tetragonal InCd2AgSe4 [I-42m], Li_{Cd}, in the growth regime where the defect forms most readily
functional: ML-r2SCAN+rVV10 with HSE06 band edges
remark: further charges may be stable
E_form (EF at midgap): 0.41 eV

a-Ge40Te40Sb20
functional: ML-r2SCAN with HSE06's shift
remark: a learned potential made the glass; this method failed a lab check
predicted Tauc gap energy ET: 0.34 eV

a-(Y2O3)0.676(Nb2O5)0.284(ZrO2)0.039
functional: ML-r2SCAN meta-GGA
remark: a learned potential made the glass
ε(0): 21.0

tetragonal SnCdAg2S4 [I-42m], F_{S}, in the growth regime where the defect forms most readily
functional: ML-r2SCAN with HSE06 band edges
remark: further charges may be stable
E_form (EF at midgap): 1.04 eV

orthorhombic GeIr3C4(0 1 0) [Pmc21]
functional: ML-r2SCAN meta-GGA
surface energy per unit area: 1.81 J m-2

tetragonal V2ThCaO8 [I-4], at a temperature of 300 K
functional: ML-r2SCAN meta-GGA
isotopically pure lattice thermal conductivity: 4.2 W/(m K)

monoclinic NbTbO4 [P2/c]
functional: ML-r2SCANh
remark: without LO-TO splitting
top zone-centre optical mode: 814 cm^-1

Fr2CsMg2F7 [I4/mmm]
functional: ML-r2SCAN meta-GGA
predicted bandgap: 6.84 eV

Ni6Sn5O14 [Cc], (11-1) surface, from the bulk band edges
functional: ML-r2SCAN meta-GGA
ionization energy: 4.72 eV

amorphous Si48La26Zr17B9 oxynitride with 15% N
functional: ML-r2SCAN+rVV10
remark: a learned potential made the glass
formation energy: -2.98 eV/atom

ZrTiPd [Amm2]
functional: ML-DFT (PBEsol)
resistivity ρ at 300 K: 102 μΩ·cm

orthorhombic CuCsS4 [P212121]
functional: ML-r2SCAN+rVV10, quasi-harmonic to first order
direction-averaged linear expansion coefficient αL(300 K) computed with the r2SCAN functional: 24.7 ppm/K